Machine-learning estimates.

copper on top of amorphous zirconia, interfacial oxygen 7 nm⁻² | ML-DFT-r2SCAN (remark: a learned potential made the glass) | unrelaxed W<sub>ad</sub>: 2.9 J/m²